Surrogate-model predictions for possibly hypothetical materials (not first-principles results).

Within ML-r2SCAN, In1 Mn1 Ni1 Ru1 (F-43m, no. 216) is found to have an elastic constant (C12) of 138 GPa.